These calculated values have been blurred a little, so none is exact

## HfZrO4 in Pc, Al on Hf's site next to Si on Hf's site, an ordered alloy
approximate hybrid DFT (HSE06) results
remark: the host may rearrange around Al_Hf–Si_Hf(+1)
Eb ((Al(Hf)-Si(Hf))^• formed from Al(Hf)^× + Si(Hf)^•, energy released on pairing): 0.28 eV